Crystal	Symmetry	Case	Method	Result
Zn12GaCu2PtAu9	Amm2	-	ML-r²SCAN	ħω_p 6.66 eV
nickel(II) molybdate	I41cd, no. 110	-	ML-r²SCAN	hole effective mass m_h* 4.1 m0
Ba2Sc3Au2	C2/m, no. 12	-	ML-r²SCAN	estimated E_g 0.00 eV
BaZrMoO6	P-31c	Ba migration by the vacancy mechanism, charge: 2, path: the easiest	ML-r2SCAN on a learned potential's paths	migration barrier E_m 1.95 eV